Values estimated by a neural network for real and hypothetical materials (not calculations).

At the ML-DFT (r2SCAN) level, amorphous Al$_2$O$_3$-SiO$_2$-Ta$_2$O$_5$ (40 mol% SiO$_2$ and 12 mol% Ta$_2$O$_5$, balance Al$_2$O$_3$) (remark: a learned potential made the glass) shows a predicted band gap including tail states of 3.96 eV.
At the ML-r2SCAN with HSE06 band edges level, a Ga substitutional on Be (Ga$_{\mathrm{Be}}$) in NaBeVO$_4$ (I$\bar{4}$) (at the allowed chemical potentials that minimize its formation energy) (remark: further charges may be stable) shows an E$_{form}$ (E$_F$ at midgap) of -0.28 eV.
At the ML-DFT (r2SCAN) level, ordered Rb$_2$Cr$_2$Te$_{5.25}$Se$_{1.75}$ (R3) shows a hole effective mass of 2.09 m_0.
At the ML-r2SCAN+rVV10 level, amorphous Zn72As16W7Ga5 oxide (remark: a learned potential made the glass) shows a formation energy E$_f$ of -1.71 eV per atom.
According to ML-DFT (r2SCAN), amorphous Te56Y44 oxynitride with 11% N (remark: a learned potential made the glass) has a predicted band gap including tail states of 2.55 eV.
According to ML-DFT (r2SCAN), SiO$_2$/HfO$_2$ (amorphous, oxide dipole layer with Eu/Pr = 75/25) (remark: a learned potential made the glass; this method failed a lab check; the HfO2 is largely crystalline) has a ΔVt of -0.457 V.
At the ML-r2SCAN+rVV10 level, cubic YbPd (110)/orthorhombic MoO$_3$ (100) (remark: this method failed a lab check) shows a work of separation of 2.63 J m⁻².
According to ML-r2SCAN+U+rVV10 and HSE06, CoOCl (Pmmn) has a static dielectric constant κ of 8.2.
At the ML-DFT (r2SCAN) level, η-carbide W$_3$Ni$_3$C shows a shear modulus G of 144 GPa.
At the ML-hybrid DFT (HSE06) level, B$_2$SO$_6$ (R32) shows an electronic part of the relative permittivity (ε$_{el}$) of 2.42.
According to ML-DFT (r2SCAN), a (11$\bar{1}$)-oriented MoBe surface (P2$_1$/m) has a surface energy σ of 3.20 J m⁻².
According to ML-DFT (r2SCAN), amorphous Al2O3-Lu2O3-Y2O3 (molar ratio 52:40:8) (remark: a learned potential made the glass) has a static dielectric constant of 11.9.
According to ML-DFT (r2SCAN), an isolated Sb solute atom in copper has an enthalpy of dissolution of the solute from its elemental form of 0.85 eV.
According to ML-r2SCAN+rVV10 with HSE06 band edges, the Nb vacancy (Vac$_{\mathrm{Nb}}$) in NbV$_3$Cu$_3$Au$_9$Se$_{16}$ (P2$_1$) (at the allowed chemical potentials that minimize its formation energy) (remark: further charges may be stable) has an E$_{form}$ (E$_F$ at midgap) of 1.58 eV.
According to ML-DD-RSH-CAM, a Br substitutional on S (BrS) in YPSe$_3$S (P$\bar{1}$) (remark: further charges may be stable) has a (0/+1) CTL above the VBM of 1.41 eV.
According to ML-DFT (r2SCAN), gallium neodymium aluminum oxide (Ga5NdAl6O18) (#150) has a shear modulus G of 116 GPa.